Estimates, from a fitted model

Columns: ML-estimated total thermal conductivity [W/(cm K)]; ML-estimated mean atomic volume [Å^3]
BaBi2GeS6 = 0.0055 25.6
LaAsSe2O = 0.0145 22.7
P2TeS2O2F2 = 0.0151 20.5
Sr0.6Pd0.4 = 0.087 31.4
Sr1.4Ba0.6P2S6 (P2_1/c) = 0.0094 24.2
Zn0.7Mg0.3Se = 0.0423 23.6
PdNi0.98Li0.02Al = 0.394 13.00
Cu1.2Ag1.8Pd0.989N (Pm-3m) = 0.0170 13.63